Surrogate-model predictions

* Hf0.5Zr0.5O2 in hafnia's polar orthorhombic form, with Hf and Zr in alternate (001) planes, first-neighbour pair formed by one P atom in place of a host Zr atom and Mg substituting for Zr: estimated HSE06 (remark: shallow levels aren't counted) thermodynamic charge transition level (-1/-3) from the valence band 4.6 eV
* wurtzite ZnO, nearest-neighbor pair of a zinc atom at an interstitial site and indium replacing a zinc atom: estimated HSE06 (remark: shallow levels aren't counted) thermodynamic +3/+1 level above the valence band 2.22 eV